Surrogate-model predictions for known or invented materials.

| Crystal | Space group | Case | Functional | Remark | Result |
|---|---|---|---|---|---|
| Sr5DyNiSnRh2 | P3m1 | - | ML-DFT-r2SCAN | - | shear modulus 10.6 GPa |
| Ca₀.₅Sr₀.₅SnO₃/Ba₀.₅Ca₀.₅Zr₀.₇₅Ge₀.₂₅O₃, (001) orientation, at the in-plane lattice constant of Ba₀.₅Sr₀.₅Zr₀.₇₅Hf₀.₂₅O₃ | - | - | an ML model of a dielectric-dependent hybrid with spin–orbit coupling | this method failed a lab check | electron barrier from the first layer into the second 1.76 eV |
| tetragonal Zr₄IrAl | I422, No. 97 | - | ML-DFT-r2SCAN | - | bulk modulus 127 GPa |
| K2NiCl5 | I4mm | - | ML-r²SCAN+U and HSE06 | - | static dielectric constant 8.3 |
| Na solute in Ti at 750 K | - | - | ML-DFT-r2SCAN | - | free energy of segregation to grain boundaries -0.26 eV |
| CaMg3RuO5 | I4/m | - | ML-DFT-r2SCAN | - | static dielectric constant 14.6 |
| rhombohedral Sc₄Pt₃Cu | R3̄m, No. 166 | - | ML-DFT-r2SCAN | - | plasma frequency 5.18 eV |
| P4̄m2 Ga₂AsP(100) [zincblende (110)] grown on P6₃mc AlN(101̄0) | - | - | ML-r²SCAN+rVV10 with HSE06 band edges | - | valence offset (film less substrate) 2.34 eV |
| P4/mmm NbRu(101) on an I4/mcm Zr₂Si(001) substrate | - | - | ML-r²SCAN+rVV10 | this method failed a lab check | work of separation 4.45 J/m² |
| CaAg2Se2 | P-3m1 | - | ML-DFT-r2SCAN | - | shear modulus 21.8 GPa |
| Al | - | dilute Ru solute | ML-DFT-r2SCAN | - | heat of solution from its element -1.84 eV |
| monoclinic MgTiSiO₅ | Cc, No. 9 | - | ML-DFT-r2SCAN | - | electronic permittivity 3.95 |